# Properties predicted by machine learning for possibly hypothetical materials (not first-principles results)

Within ML-r²SCAN+rVV10 with HSE06 band edges, a film of tetragonal NbAs(001) on cubic MgAl<sub>2</sub>O<sub>4</sub>(100), lattice match 3 (remark: this method failed a lab check) is found to have an electron barrier of 2.80 eV.
P on Te's site in Al2GeTe [I-42d] was studied in an ML model of the study of a defect (r²SCAN+rVV10, against HSE06's band edges) (remark: further charges may be stable), where its defect's formation energy in mid-gap, under the growth that favours it equals 0.45 eV.
Within ML-r2SCAN, Na on InP(110) is found to have an interface energy of -0.63 J/m².
Rb<sub>2</sub>Y<sub>2</sub>S<sub>3</sub>(0001) [R-3m] was studied in ML-r²SCAN+rVV10, where its surface energy equals 0.24 J/m2.
Within ML-r2SCAN, TiMo [Amm2] is found to have a phonon-limited resistivity at 300 K of 32.7 μΩ cm.
Within an ML model of a dielectric-dependent hybrid+SOC, PbSn0.25Ti0.75O3/LaAl0.5Y0.5O3 on Ba0.5Pb0.5SnO3(001) (remark: this method failed a lab check) is found to have a hole barrier from the first layer into the second of 0.85 eV.
Within ML-r²SCAN+rVV10, C<sub>10</sub>H<sub>8</sub>CrAs<sub>4</sub>O<sub>2</sub> [P-1] is found to have a mean electron mass of 4.4 m_e.
Within ML-r2SCAN, GaTiO<sub>3</sub> [P2<sub>1</sub>/c] is found to have an energy of formation of -2.66 eV/atom.
Within ML-r²SCAN+rVV10 with HSE06 band edges, monolayer MoS<sub>2</sub> on a Tl(10-10) electrode (remark: this method failed a lab check) is found to have an electron barrier of 0.24 eV.
Sr(HSO<sub>3</sub>)<sub>2</sub> [P-1] was studied in ML-HSE06, where its predicted band gap equals 6.92 eV.
Within ML-r²SCAN+rVV10 with HSE06 band edges, a film of Ag(111) on bixbyite-type Y<sub>2</sub>O<sub>3</sub>(110) is found to have an electron barrier of 2.78 eV.
The (11-1) surface of C2H10Cr2N2O7 [C2/c] (from the bulk band edges) was studied in ML-r²SCAN+U, where its ionization energy equals 6.89 eV.
Within ML-HSE06, Zr on La's site in La2Si2O7 [C2/m] (remark: further charges may be stable) is found to have a transition level above valence band (+1/0) of 5.30 eV.
Within ML-r2SCAN, Lu<sub>3</sub>RhO<sub>6</sub>(21-34) [R-3] is found to have an ionization energy of 3.81 eV.
Within ML-r2SCAN, Lu<sub>2</sub>SeSCl<sub>2</sub> [C2/m] is found to have a shear modulus of 12.1 GPa.
ordered Sr<sub>0.5</sub>Ba<sub>0.5</sub>Pt<sub>2</sub> [F-43m] was studied in ML-r2SCAN, where its shear modulus equals 47.8 GPa.
As(N<sub>3</sub>)<sub>3</sub>(010) [P-1] was studied in an ML model of the study of adsorption in HSE06 (starting from r²SCAN's structures), where its adsorption energy of H by HSE06 equals 0.76 eV.
Within ML-r²SCAN+rVV10, Ba<sub>19.4</sub>Ge<sub>12.8</sub>B<sub>9.1</sub>O<sub>58.7</sub> glass (remark: a learned potential made the glass) is found to have a density of 4.70 g/cm³.
Within ML-r2SCAN, CaCu<sub>3</sub>Ti<sub>2</sub>Ru<sub>2</sub>O<sub>12</sub>(111) [Pn-3] is found to have a surface energy of 1.51 J/m2.
a film of Zn(0001) on orthorhombic perovskite-type LaScO<sub>3</sub>(001) was studied in ML-r²SCAN+rVV10 (remark: this method failed a lab check), where its work of separation equals 0.85 J/m².
FeCr<sub>2</sub>VO<sub>6</sub> [R3] was studied in ML-r²SCAN+U, where its mean electron mass equals 12.3 m_e.
Rb<sub>2</sub>AgRhBr<sub>6</sub> [P-3m1] was studied in ML-HSE06, where its predicted band gap equals 2.38 eV.
The (221) surface of Ta3Ti8VSi12 [P4/mbm] was studied in ML-PBEsol, where its work function equals 4.29 eV.
SrCa<sub>8</sub>P<sub>6</sub> [R-3] was studied in ML-r²SCAN and r²SCAN+rVV10, where its electronic permittivity equals 6.30.
Ti<sub>3</sub>Al<sub>2</sub>H<sub>4</sub>Br<sub>14</sub>(105) [Immm] was studied in ML-r²SCAN+U+rVV10, where its surface energy equals 0.14 J/m2.
Within ML-r²SCAN+rVV10, monolayer PdS<sub>2</sub> on a TiN(110) electrode is found to have a unrelaxed work of separation of 2.48 J/m².
Within ML-r²SCAN+rVV10, K<sub>16</sub>Ti<sub>12.6</sub>Zr<sub>9.2</sub>La<sub>4.2</sub>O<sub>58</sub> glass (remark: a learned potential made the glass) is found to have a formation energy of -3.17 eV/atom.
Within ML-DD-RSH-CAM, Sr on La's site in Sr2LaVO6 [Pc] (remark: further charges may be stable) is found to have a transition level above valence band (0/-1) of 1.71 eV.
Within ML-r²SCAN+rVV10, AuSbTe4 [C2/m] is found to have a predicted band gap of 0.00 eV.
Ba2ZrSe2S2 [Pnma] was studied in ML-r²SCAN+rVV10, quasi-harmonic to first order, where its mean linear thermal expansion at 300 K by r2SCAN equals 14.0 10⁻⁶/K.
Within ML-r²SCAN with HSE06's shift, Ca<sub>18.4</sub>Zr<sub>15.6</sub>Ti<sub>2.7</sub>Ta<sub>2.3</sub>O<sub>60.9</sub> glass (remark: a learned potential made the glass; this method failed a lab check) is found to have a predicted Tauc gap of 4.88 eV.
amorphous SiO2/HfO2 with an oxide layer of 75% Ta and 25% Zr was studied in ML-r2SCAN (remark: a learned potential made the glass; this method failed a lab check; the HfO2 is largely crystalline), where its threshold shift equals -0.155 V.